The numbers that follow are not calculations or measurements: all are machine-learned estimates of what the specified method would give. Some random noise has been added.

Note on an interstitial Mo atom bound to a vacancy decorated with four In on adjacent substitutional sites in germanium (remark: all defects neutral): binding energy of the added interstitial with ML-HSE06 is 1.7 eV.
We consider the Pt_Ge substitutional defect and Sc at an interstitial site on neighbouring sites in SiGe (F-43m) (remark: all defects neutral), for which the ML-HSE06 binding energy is 2.08 eV.
Applied to a single In4V defect in Si (Fd-3m) with a single Co interstitial attached (remark: all defects neutral), ML-HSE06 gives the binding energy of the added interstitial as 1.52 eV.
For a defect pair in silicon with substitutional Be on the Si site next to interstitial Mn (remark: all defects neutral), we find the ML-HSE06 defect-pair binding energy to be about 2.5 eV.
Q: What is the ML-HSE06 neutral-pair binding energy for the Cr-on-Si substitution paired with an extra Ru atom between lattice sites at nearest-neighbour distance in SiGe, ordered as zinc blende (the real alloy is random)? A: 1.95 eV.
As for the defect in silicon made by adding one N atom in an interstitial position to the SbV cluster, the interstitial trapping energy (energy before capture minus energy after, neutral charge states throughout) with ML-HSE06 comes out at about 3.85 eV.
Q: What is the ML-HSE06 interstitial-to-cluster binding energy for the defect in germanium made by adding the Zr interstitial to the dopant-decorated vacancy Sb2V (remark: all defects neutral)? A: 2.2 eV.
Entry for a complex of an interstitial Al atom and a single Ca atom replacing Si at nearest-neighbour separation in silicon: ML-HSE06 association energy (energy released on pairing, with all species neutral) = 2.7 eV.
Going by ML-HSE06, the total binding energy (fully separated minus clustered, neutral charge states throughout) for a vacancy decorated with one As and two Sn on adjacent substitutional sites in Si should be 3.27 eV.
